## Mo3Cr3C (space group Fd-3m)
ML-r2SCAN meta-GGA results
heat of formation: 0.1 eV/atom

## C10H8N2O2 (space group P-1)
ML-r2SCAN+rVV10 results
heat of formation: -0.1 eV/atom

## ZrCoAs2 (space group P4/nmm)
ML-r2SCAN meta-GGA results
heat of formation: -0.7 eV/atom

## Si3Rh12Al (space group Im-3m)
ML-r2SCAN meta-GGA results
heat of formation: -0.5 eV/atom

## Au2Cs2S6 (space group C2/m)
ML-HSE06 hybrid DFT results
heat of formation: -0.5 eV/atom

## YZrZn10O11F5 (space group P21/c)
ML-r2SCAN meta-GGA results
heat of formation: -2.3 eV/atom

## SnTi3O8 (space group P2/c)
ML-HSEsol results
heat of formation: -2.9 eV/atom

## Li3TaO4 (space group I-43m)
ML-r2SCAN0 results
heat of formation: -2.7 eV/atom

## Ca2Pd3Sb (space group R-3m)
ML-r2SCAN meta-GGA results
heat of formation: -0.8 eV/atom

## NiSnSe3 (space group C2/m)
ML-r2SCAN+rVV10 results
heat of formation: -0.3 eV/atom

## NiPd5Te (space group C2/m)
ML-r2SCAN meta-GGA results
heat of formation: -0.1 eV/atom

## Rb5K2Ag8V5O20 (space group C2)
ML-r2SCAN+rVV10 results
heat of formation: -1.8 eV/atom